Estimated by a model fitted to DFT

ML-predicted r²SCAN+rVV10 gives R-3m PtCoO2(11-20) on Im-3m Mo(110) a work of separation of 3.96 J m⁻².